Estimates, from a fitted model

# ML-estimated formation enthalpy [eV/atom]; ML-estimated atomic volume [Å^3]
Al3BiO6: -2.8 11.8
CsSn0.92Ge0.08Br3: -1.4 38
Cl19 Cs6 I1 Pb1 Sn3: -1.7 32
Mn2O [P-31m]: -1.1 11.6
tin ditelluride (SnTe2): -0.21 31
lithium trititanate (Li2Ti3O7): -3.1 10.8
Al8 Ni4 Tb1: -0.56 14.8
In6 O21 Sc2 Se3: -1.9 12.6
O7 Pb2 Sm2: -2.3 14.1
sodium hafnate (Na2HfO3): -2.9 12.5
BaSi0.4Ni1.6: -0.30 23
Br0.05Ag0.15Au0.1Te0.7: -0.09 30
Fe1.81Sn0.19O3: -1.7 10.4
Sc2 Sn7 Zr6: -0.71 22
C2 Mg1 O6 Sr1: -2.4 11.3
Co2 Ge1 Y1: -0.56 15.6